Properties predicted by machine learning for possibly hypothetical materials.

When a monoclinic PtZn2Ga8(001) slab (Cm) is calculated with ML-DFT (r2SCAN), the E_vac − EF is 4.33 eV.

When a tetragonal Ho5ZrNbGa4Rh3(100) slab (P4/mmm) is calculated with ML-DFT (r2SCAN), the E_vac − EF is 3.55 eV.

We ran ML-DFT (r2SCAN) on Bi dissolved in Mo at 600 K and found that its GB segregation free energy is -1.64 eV.

When monoclinic Pu2BBr3 (C2/m) is calculated with ML-r²SCAN+rVV10, the predicted band gap is 0.00 eV.